# Learned estimates of DFT results for possibly hypothetical materials (not first-principles results)

ML-r2SCAN meta-GGA run on BaPtGe3 (I4mm), (100) surface finished: work function = 3.60 eV